# Machine-learning estimates (not first-principles results)

Task: estimate the ML-r2SCAN result for amorphous SnO₂-ZnO-SiO₂ (molar ratio 42:31:27) (remark: a learned potential made the glass).
Answer: static k value 11.0

Q: What does ML-r2SCAN give for amorphous Al34Si34Ti21Zr11 oxide (remark: a learned potential made the glass)?
A: The static k value is 9.3.

Q: What does ML-r2SCAN give for amorphous Hf₄₀S₃₂Te₂₈ (remark: a learned potential made the glass)?
A: The static k value is 19.8.

Q: What does ML-r2SCAN give for amorphous Al₀.₇₄B₀.₂₆O₁.₀₅N₀.₃ (remark: a learned potential made the glass)?
A: The static k value is 7.8.

Q: What does ML-r2SCAN give for amorphous La₂O₃-SiO₂-CaO-ZrO₂ (molar ratio 38.9:27.8:22.2:11.1) (remark: a learned potential made the glass)?
A: The static k value is 19.5.

Task: estimate the ML-r2SCAN result for amorphous Si96Ta4 oxynitride with 93% N (remark: a learned potential made the glass).
Answer: static k value 8.8

Q: What does ML-r2SCAN give for amorphous B₂O₃-SnO₂-SiO₂ (molar ratio 34.2:48.3:17.4) (remark: a learned potential made the glass)?
A: The static k value is 7.33.

Q: What does ML-r2SCAN give for amorphous ZrO₂-La₂O₃-Y₂O₃-SiO₂ (molar ratio 54.2:26.4:12.5:6.9) (remark: a learned potential made the glass)?
A: The static k value is 22.7.

Task: estimate the ML-r2SCAN result for amorphous Ta₂O₅-SiO₂-GeO₂ (molar ratio 30.7:36.6:32.7) (remark: a learned potential made the glass).
Answer: static k value 9.5

Q: What does ML-r2SCAN give for amorphous Al₂O₃-In₂O₃-SnO₂ (molar ratio 28.5:25.4:46.2) (remark: a learned potential made the glass)?
A: The static k value is 13.1.

Task: estimate the ML-r2SCAN result for amorphous ZnO-In₂O₃-ZrO₂ (molar ratio 46.7:19.8:33.5) (remark: a learned potential made the glass).
Answer: static k value 17.7

Q: What does ML-r2SCAN give for amorphous Al₂O₃-WO₃-Y₂O₃ (molar ratio 57.4:36.1:6.6) (remark: a learned potential made the glass)?
A: The static k value is 9.8.

Task: estimate the ML-r2SCAN result for amorphous Si45Sr35B20 oxide (remark: a learned potential made the glass).
Answer: static k value 7.47

Task: estimate the ML-r2SCAN result for amorphous Ge18In20Se62 (remark: a learned potential made the glass).
Answer: static k value 14.1

Task: estimate the ML-r2SCAN result for amorphous Al47Si31Zr15P7 oxynitride with 31% N (remark: a learned potential made the glass).
Answer: static k value 9.8

Q: What does ML-r2SCAN give for amorphous HfO₂-SiO₂-Al₂O₃ (molar ratio 57:39.4:3.6) (remark: a learned potential made the glass)?
A: The static k value is 10.8.